Calculated results with some random noise added

crystal & space group & system & functional & remark & result \\
\hline
Y3Al5O12 & Ia-3d & interstitial C with charge -2, garnet & approximate r2SCAN & - & activation energy for migration (in all three dimensions) 1.42 eV \\
ZnTe & - & As interstitial carrying total charge -1, zinc-blende & approximate r2SCAN & - & migration barrier (in all three dimensions) 0.01 eV \\
ZrO2 & P21/c & interstitial H atoms with charge +1, monoclinic & approximate r2SCAN & - & energy barrier for diffusion (excluding formation) (within the (1 0 0) plane) 0.85 eV \\
TiO2 & I41/amd & Zr on Ti moving with a neighbouring V_Ti in the -4 charge state, anatase & approximate r2SCAN & The r2SCAN search in 96 sites also met a path whose top is at only about 2.0 eV & long-range migration barrier (in all three dimensions) 2.95 eV \\
SnO & P4/nmm & 0 state of mobile interstitial Ge, tetragonal & approximate r2SCAN & - & migration barrier (within the (0 0 1) plane) 0.54 eV \\
bulk 2H-WS2 & - & mobile interstitial Sn [+2] & approximate r2SCAN & r2SCAN's barrier changed by -0.31 eV from the smaller supercell to the larger, so it may not be converged in the cell's size & migration energy (within the (0 0 1) plane) 1.35 eV \\
bixbyite Y2O3 & - & Fe interstitial in charge state +3, unpaired electrons: 5 & approximate r2SCAN & - & hopping barrier for long-range diffusion (in all three dimensions) 0.83 eV \\
α-Al2O3 & - & Si_i carrying total charge +4 & approximate r2SCAN & r2SCAN's barrier changed by +0.51 eV from the smaller supercell to the larger, so it may not be converged in the cell's size & diffusion barrier (in all three dimensions) 3.44 eV \\
Ti & P63/mmc & vacancy-mediated Mo_Ti (V_Ti partner), hcp & approximate r2SCAN & - & migration barrier (in all three dimensions) 0.51 eV \\
ZrSiO4 & I41/amd & Hf interstitial in charge state +2, zircon-type & approximate r2SCAN & In r2SCAN a form with the displaced host atom further from the guest, or the host further rearranged, lies up to 0.1 eV below the lowest compact form & activation energy for migration (along [0 0 1]) 0.34 eV \\
BAs & - & interstitially diffusing F [+1], zinc-blende & approximate r2SCAN & At the lowest form or the saddle a carrier is only weakly bound, and spreads over much of the supercell; The program warned of excitonic_instability at the lowest form or on the highest hop, so an electronic state may not be the lowest & hopping barrier for long-range diffusion (in all three dimensions) 1.83 eV \\
AlN & P63mc & vacancy-mediated C_N (V_N partner) in charge state +2, wurtzite & approximate r2SCAN & - & migration barrier (within the (0 0 1) plane) 4.19 eV \\
zinc-blende ZnSe & - & mobile interstitial Mn [+2], unpaired electrons: 5 & approximate HSE06 & - & energy barrier for diffusion (excluding formation) (in all three dimensions) 0.54 eV \\
GaSb & F-43m & interstitial Sn diffusion, zinc-blende, charge +2 & approximate HSE06 & - & migration energy (in all three dimensions) 1.84 eV \\
zinc-blende AlAs & - & C(i) with charge 0, unpaired electrons: 2 & approximate r2SCAN & The search reached its limit of time before it had tried every likely hop, so a lower path is likelier than usual; If the spin changes on the way, to 0 unpaired electrons, the barrier in r2SCAN could be as low as 0.93 eV; If the spin changes on the way, to 0 unpaired electrons, the barrier in HSE06 could be as low as 0.80 eV & activation energy for migration (in all three dimensions) 1.05 eV \\
CaF2 & - & mobile interstitial Ar in charge state 0, fluorite-type & approximate HSE06 & - & migration barrier (in all three dimensions) 1.04 eV \\
GaP & - & Mo interstitial with charge 0, zinc-blende & approximate HSE06 & If the spin changes on the way, to 4 unpaired electrons, the barrier in r2SCAN could be as low as 1.72 eV; If the spin changes on the way, to 4 unpaired electrons, the barrier in HSE06 could be as low as 1.74 eV; If the spin changes on the way, to 2 unpaired electrons, the barrier in r2SCAN in the smaller cell could be as low as 2.10 eV & migration barrier (in all three dimensions) 2.53 eV \\
NiSi2 & - & Au_Ni–V_Ni complex, fluorite-type & approximate r2SCAN & In r2SCAN the search met a form with two or more host atoms on other elements' sites, 3.1 eV under the path's top & migration enthalpy (in all three dimensions) 3.47 eV \\
rock-salt MgO & - & +1 state of N on the O site paired with a O vacancy & approximate r2SCAN & - & migration barrier (in all three dimensions) 2.79 eV \\
HfO2 & P21/c & vanadium migration by the interstitial mechanism, monoclinic, charge +2, unpaired electrons: 3 & approximate r²SCAN & - & migration barrier along [1 0 1] 2.58 eV \\
SnO2 & P42/mnm & Cl(O) diffusing via V(O) with charge +1, rutile & approximate r2SCAN & The lowest form has the vacancy as far from the guest as the definition allows, so they may repel, and be kept together only by the definition & activation energy for migration (along [0 0 1]) 4.11 eV \\